Estimated by a model fitted to DFT

## wurtzite ZnO in P63mc, Nb on Zn's site next to Sn on Zn's site
surrogate HSE06 results
remark: shallow levels aren't counted
transition level above valence band (+4/+3): 1.12 eV

## θ-Al2O3 in C2/m, Cd on Al's site next to a vacancy of Al
ML-estimated HSE06 results
remark: shallow levels aren't counted
transition level above valence band (0/-1): 1.36 eV

## α-quartz SiO2, B_Si–Ba_Si complex
ML-predicted HSE06 results
remark: shallow levels aren't counted
transition level above valence band (+1/0): 1.23 eV

## hexagonal La2O3 in P-3m1, Se on O's site next to a vacancy of La
ML-HSE06 results
remark: shallow levels aren't counted
transition level above valence band (+5/+3): 0.9 eV

## rhombohedral perovskite AlLaO3, Ga_La–H_i complex
ML-HSE06 results
remark: shallow levels aren't counted
transition level above valence band (+2/+1): 0.05 eV

## monoclinic HfO2 in P21/c, Y on Hf's site next to interstitial O
ML-HSE06 results
remark: shallow levels aren't counted
transition level above valence band (-1/-3): 2.69 eV

## monoclinic ZrO2 in P21/c, P_O–V_Zr complex
ML-predicted HSE06 results
remark: shallow levels aren't counted
transition level above valence band (-1/-3): 3.61 eV

## beta-Si3N4 in P63/m, B incorporated on the Si sublattice neighboring an interstitial vanadium atom
ML-predicted HSE06 results
remark: shallow levels aren't counted
transition level above valence band (-1/-2): 5.53 eV

## CaF2 in Fm-3m, O on F's site next to P on Ca's site
estimated HSE06 results
remark: shallow levels aren't counted
transition level above valence band (+2/0): 4.01 eV

## cubic BN, In_B–Sb_B complex
ML-HSE06 results
remark: shallow levels aren't counted
transition level above valence band (+1/0): 3.74 eV

## diamond cubic Si, Bi_Si–I_Si complex
ML-predicted HSE06 results
remark: shallow levels aren't counted
transition level above valence band (+1/0): 0.75 eV

## wurtzite GaN in P63mc, Zn_Ga–O_i complex
ML-HSE06 results
remark: shallow levels aren't counted
transition level above valence band (0/-1): 1.26 eV

## wurtzite AlN in P63mc, C on Al's site next to Fe on Al's site
surrogate HSE06 results
remark: shallow levels aren't counted
transition level above valence band (0/-1): 4.35 eV

## 4H-SiC, S_C–Se_Si complex
ML-HSE06 results
remark: shallow levels aren't counted
transition level above valence band (+2/+1): 2.21 eV

## beta-Ga2O3, Ba_Ga–Ti_Ga complex
ML-estimated HSE06 results
remark: shallow levels aren't counted
transition level above valence band (+2/+1): 0.63 eV

## bixbyite In2O3, Te_O–N_i complex
estimated HSE06 results
remark: shallow levels aren't counted
transition level above valence band (0/-1): 2.18 eV

## rutile TiO2, As_Ti–In_Ti complex
ML-HSE06 results
remark: shallow levels aren't counted
transition level above valence band (0/-2): 2.83 eV

## zircon-type HfSiO4, La_Hf–Zn_Hf complex
estimated HSE06 results
remark: shallow levels aren't counted
transition level above valence band (-2/-3): 1.79 eV

## quartz-type GeO2, Cl_i–N_i complex
ML-estimated HSE06 results
remark: shallow levels aren't counted
transition level above valence band (+3/+2): 0.27 eV

## zinc-blende InP in F-43m, Sn on In's site next to W on In's site
estimated HSE06 results
remark: shallow levels aren't counted
transition level above valence band (+3/+2): 0.37 eV